Formula; Symmetry; Functional; Result
SrZn₂AlGe; Imm2; ML-r2SCAN meta-GGA; real part of the dielectric function at 633 nm 10.8
Bi₆SO₁₂; Cm; ML-HSE06 hybrid DFT; refractive index 2.21
La3CoSi2; Pnma; ML-r2SCAN meta-GGA; density of states at the Fermi level 0.392 per eV per atom
CaLaY₂Te₄; P2/m; ML-r2SCAN+rVV10; Debye characteristic temperature 237 K
Sr₂NbPt₄Al₃; P321; ML-r2SCAN meta-GGA; lowest plasma frequency ω_p 1.52 eV
AgAlCr4Se8; F-43m; ML-r2SCAN and PBEsol+U; maximum thin-film energy harvesting figure of merit 0.07 GPa
Y₂GeO₅; P2₁/c; ML-r2SCAN meta-GGA; equivalent Debye temperature for the first phonon frequency moment 690 K
Cu6Ge5; C2/c; ML-r2SCAN meta-GGA; density 7.70 g/cc